Surrogate-model predictions

alpha-calcium fluoride, tin on the calcium site complexed with a calcium vacancy (SnCa–VCa); surrogate HSE06; binding energy of the complex for Sn_Ca[-] + V_Ca[2-] ⇌ (Sn_Ca-V_Ca)[3-] (positive means attraction) -0.51 eV
hafnium silicate (HfSiO4) (space group No. 141), hafnium–silicon divacancy (VHf–VSi); ML-estimated HSE06; binding energy of the complex for V_Hf[4-] + V_Si[-] ⇌ (V_Hf-V_Si)[5-] (positive means attraction) -0.29 eV
α-Al2O3 (space group R-3c), Cd on Al's site next to In on Al's site; ML-estimated HSE06; binding energy of the complex for neutral defects (positive means attraction) 0.1 eV
bixbyite indium oxide (space group No. 206), arsenic on the oxygen site complexed with zinc on the indium site (AsO–ZnIn); ML-predicted HSE06 (remark: shallow levels aren't counted); (0/-) thermodynamic transition level above the valence band edge 2.48 eV